# Neural-network predictions (not first-principles results)

[ML-DFT (r2SCAN)] Ti7Si2Sb4 (P4/mmm, no. 123): estimated electronic band gap = 0.00 eV
[ML-r2SCAN+rVV10 with HSE06 band edges] TeO2(101)/hexagonal MoTe2(0001) junction: ΔEv (TeO2 relative to MoTe2) = -1.79 eV
[ML-r2SCAN+rVV10] amorphous Ta53Ti47 oxide (remark: a learned potential made the glass): mass density = 6.16 g/cc
[an ML model of a dielectric-dependent hybrid+SOC] Sr0.5Ba0.5ZrO3/BiYO3 heterojunction, (001) orientation, at the in-plane lattice constant of BaSn0.5Ti0.5O3 (remark: this method failed a lab check): ΔEv (Ba0.5Sr0.5ZrO3 relative to BiYO3) = -1.47 eV